At the ML-DD-RSH-CAM level, a Br atom occupying an O lattice site in AlSiO3 (P-31m) (remark: further charges may be stable) shows a transition level ε(0/+1) measured from the VBM of 5.89 eV.
At the ML-r²SCAN+rVV10 level, P21/m titanium trisulfide (10-1)/Pm-3m YZn (100) (remark: this method failed a lab check) shows a work of separation of 3.55 J/m^2.